Machine-learning estimates, not calculations

| crystal | method | remark | result |
|---|---|---|---|
| Pm-3m RbAu(110) on F-43m GaAs(110) | estimated r2SCAN+rVV10 | - | work of separation per unit area 0.67 J m⁻² |
| platinum monogermanide (011)/dicobalt silicide (100) junction | estimated r2SCAN+rVV10 | - | work of separation per unit area 3.28 J m⁻² |
| dihafnium silicide (001)/calcium bromide (010) junction | estimated r2SCAN+rVV10 | this method failed a lab check: work of separation | work of separation per unit area 0.86 J m⁻² |
| barium fluoride (111)/ceria (110) junction | estimated r2SCAN+rVV10 | - | work of separation per unit area 0.89 J m⁻² |
| tantalum dioxide (100)/SrGeTeO6 (0001) junction | estimated r2SCAN+rVV10 | this method failed a lab check: work of separation | work of separation per unit area 0.56 J m⁻² |
| CoGa (110)/potassium tantalate (110) junction | estimated r2SCAN+rVV10 | this method failed a lab check: work of separation | work of separation per unit area 1.03 J m⁻² |
| scandium monogermanide (111)/yttrium borate (100) junction | estimated r2SCAN+rVV10 | this method failed a lab check: work of separation | work of separation per unit area 1.45 J m⁻² |
| CuAl (001)/dihafnium silicide (001) junction | estimated r2SCAN+rVV10 | - | work of separation per unit area 3.77 J m⁻² |
| trititanium aluminide (0001)/silver gallium sulfide (103) junction | estimated r2SCAN+rVV10 | this method failed a lab check: work of separation | work of separation per unit area 2.78 J m⁻² |
| TiTc (111)/aluminum antimonide (111)A junction | estimated r2SCAN+rVV10 | this method failed a lab check: work of separation | work of separation per unit area 3.85 J m⁻² |
| nickel germanide (111) (MnP structure)–palladium (111) interface | estimated r2SCAN+rVV10 | this method has passed no lab check, and failed one on pairs that react | interface separation energy 3.8 J m⁻² |
| ditantalum silicide (112) (CuAl2 structure)–cobalt (0001) interface | estimated r2SCAN+rVV10 | this method has passed no lab check, and failed one on pairs that react | interface separation energy 4.44 J m⁻² |
| boron arsenate (100)/silver metagermanate (001) junction | estimated r2SCAN+rVV10 | - | work of separation per unit area 1.61 J m⁻² |
| YAg (100)/Ho2O2Se (01-11) junction | estimated r2SCAN+rVV10 | this method failed a lab check: work of separation | work of separation per unit area 2.18 J m⁻² |
| Cmmm Nb5B6(010) on Fm-3m PbTe(100) | estimated r2SCAN+rVV10 | this method failed a lab check: work of separation | work of separation per unit area 2.3 J m⁻² |
| nickel germanide (001)/Na2HgO2 (001) junction | estimated r2SCAN+rVV10 | this method failed a lab check: work of separation | work of separation per unit area 0.62 J m⁻² |
| potassium uranate (001)/AgYTe2 (001) junction | estimated r2SCAN+rVV10 | - | work of separation per unit area 0.2 J m⁻² |
| zinc metatitanate (0001)/radium fluoride (111) junction | estimated r2SCAN+rVV10 | - | work of separation per unit area 1.51 J m⁻² |
| magnesium aluminate (001) (spinel structure)–nickel monoaluminide (110) interface | estimated r2SCAN+rVV10 | this method failed a lab check: a work of adhesion's change between two substrates | interface separation energy 0.62 J m⁻² |
| Ge2As2Te5 (0001)/nickel chloride (0001) junction | estimated r2SCAN+rVV10 | - | work of separation per unit area 0.25 J m⁻² |
| rhodium (111)/lanthanum niobate (010) junction | estimated r2SCAN+rVV10 | this method failed a lab check: work of separation | work of separation per unit area 1.12 J m⁻² |
| Ti9Se2 (010)/neodymium oxyselenide (01-11) junction | estimated r2SCAN+rVV10 | this method failed a lab check: work of separation | work of separation per unit area 1.29 J m⁻² |
| Hf5Te4 (110)/titanium carbide (100) junction | estimated r2SCAN+rVV10 | - | work of separation per unit area 1.36 J m⁻² |
| I4/mmm WSi2(001) on Pa-3 ZnSe2(100) | estimated r2SCAN+rVV10 | this method failed a lab check: work of separation | work of separation per unit area 1.38 J m⁻² |
| niobium (110)/titanium nickel tin (110) junction | estimated r2SCAN+rVV10 | this method failed a lab check: work of separation | work of separation per unit area 3.71 J m⁻² |
| P-421c Pd4S(001) on I4/mmm NbGa3(112) | estimated r2SCAN+rVV10 | - | work of separation per unit area 3.7 J m⁻² |
| P4/mbm Nb3B2(110) on Fm-3m BaS(100) | estimated r2SCAN+rVV10 | this method failed a lab check: work of separation | work of separation per unit area 1.42 J m⁻² |
| P63/mmc Mg(10-10) on I4/mmm La2O2Te(103) | estimated r2SCAN+rVV10 | this method failed a lab check: work of separation | work of separation per unit area 0.76 J m⁻² |
| neodymium monotelluride (100)/niobium-germanium (100) junction | estimated r2SCAN+rVV10 | - | work of separation per unit area 1.89 J m⁻² |
| hafnium (0001)/platinum (100) junction | estimated r2SCAN+rVV10 | - | work of separation per unit area 6.93 J m⁻² |
| Pm-3m SrMg(110) on P-3m1 PtTe2(0001) | estimated r2SCAN+rVV10 | - | work of separation per unit area 1.34 J m⁻² |
| Fm-3m Al(111) on I4/mmm RbAgO(101) | estimated r2SCAN+rVV10 | this method failed a lab check: work of separation | work of separation per unit area 0.39 J m⁻² |